Approximate values from a learned model (not simulated directly)

With ML-r2SCAN shifted to the HSE06 gap, we obtain for LiCuCl2F in P-4m2 an ideal solar cell efficiency for a 0.5 μm thick absorber with direct absorption only of 3 %.
Calculations on Na2TiF6 in P321 with ML-hybrid DFT (HSE06) yield a clamped-ion polarisability of 7 Å³ per formula unit.
With ML-DFT (r2SCAN), we obtain for Sr8Pd2In in C2/m an optical dielectric constant (real part, 633 nm) of -7.
Calculations on an O self-interstitial in Sm2O2S in P-3m1 (in the growth that favours it most) with ML-r2SCAN with HSE06 band edges (remark: further charges may be stable) yield a defect formation energy of the +2 charge state for EF at the valence band edge of 1.7 eV.
With ML-r2SCAN+U and HSE06, we obtain for LiP2O5 in Cmc21 an effective g33 along the optimum direction of 140 mV m/N.
With ML-DFT (r2SCAN), we obtain for RhAuAl4 in P4/mmm an imaginary part of the interband dielectric function at 1.5 eV of 7.
Calculations on Ce2Co7B3 in P6/mmm with ML-DFT (r2SCAN) yield a bare intraband plasma frequency ħω_p of 2.0 eV.
Calculations on AuCu4In in F-43m with ML-DFT (r2SCAN) yield a formation energy with SOC of 0.0 eV per atom.
Calculations on monoclinic TmNbO4 with ML-DFT (r2SCAN) yield a frequency of the most intense IR-active phonon of 618 cm-1.
Calculations on Sc2MnCuRh in C2/m with ML-DFT (r2SCAN) yield an E_coh per atom of 4.6 eV per atom.
Calculations on SrRh2GaSi in P4/nmm with ML-DFT (r2SCAN) yield an imaginary part of the interband dielectric function at 5 eV of 4.5.
With ML-r2SCAN + spin-orbit coupling, we obtain for Si6H8BrN in Pnma a spin-splitting parameter α of the valence band of 0.000 eV Å.
With ML-DFT (r2SCAN), we obtain for LiIrAuPt2 in P4/nmm a C_abs/V of a small sphere in water (400–700 nm) of 14 μm²/μm³.
With ML-r2SCAN+rVV10 shifted to the HSE06 gap, we obtain for MgV2O6·2H2O in C2/m a birefringence Δn at long wavelengths of 0.16.
Calculations on rock-salt MgO(100) on a tetragonal BaCu2O2(100) substrate with ML-r2SCAN+rVV10 yield an interface dipole of 0.4 eV.
With ML-DFT (r2SCAN), we obtain for FeNi3Si4 in R3 a visible light transmission (VLT) through a 10 nm film of 22 %.
With ML-DFT (r2SCAN), we obtain for CsNaLa2TeSe3 in C2 a magnetic moment of 0.00 μB/atom.
With ML-DFT (r2SCAN), we obtain for Ba5Ca5YMg2Si4 in P21/m an imaginary part of the interband dielectric function at 3 eV of 9.
With ML-r2SCAN+rVV10, we obtain for NpSe2 in P4/nmm a bulk resistivity × electron mean free path of 29 ×10⁻¹⁶ Ω m².
With ML-DFT (r2SCAN), we obtain for MgPdZnTi in F-43m a bulk resistivity × electron mean free path of 17 ×10⁻¹⁶ Ω m².
Calculations on Rh5PtZn6 in Cmmm with ML-DFT (r2SCAN) yield a B of 199 GPa.
With ML-DFT (r2SCAN), we obtain for PtIrF6 in R-3 a MFA critical temperature Tc of 28 K.
With ML-DFT (r2SCAN), we obtain for Y2Pt3Sn2 in R-3m an imaginary part of the interband dielectric function at 0.75 eV of 37.
With ML-DFT (r2SCAN), we obtain for FAu9Ga3 in C2/m an imaginary part of the interband dielectric function at 1.5 eV of 24.
Calculations on a neutral N-site vacancy in Al2Si3O3N4 in P-421m (N-rich) with ML-DFT (r2SCAN) yield a net magnetic moment change Δμ of 1.0 μ_B.
Calculations on La2Si2O7 in P41212 with ML-r2SCAN shifted to the HSE06 gap yield a direct absorption coefficient at 589 nm of 0 per μm.
Calculations on YSeCl in Pnma with ML-r2SCAN+rVV10 yield an E_coh per atom of 5.2 eV per atom.
Calculations on SrHfPt in P4/nmm with ML-DFT (r2SCAN) yield an imaginary part of the interband dielectric function at 3 eV of 7.0.
Calculations on LaVO4 in Cmc21 with ML-r2SCAN shifted to the HSE06 gap yield a direct absorption coefficient at 589 nm of 0 per μm.
With ML-DFT (r2SCAN), we obtain for TaMnSi2 in P21 a stiffness matrix element C44 of 122 GPa.
With ML-DFT (r2SCAN), we obtain for ZrNb5SnB in Pm an imaginary part of the interband dielectric function at 2 eV of 24.
Calculations on Ca2Pu10MgNb3Ru6 in P4mm with ML-DFT (r2SCAN) yield a product of resistivity and electron mean free path along the most favourable axis of 27 ×10⁻¹⁶ Ω m².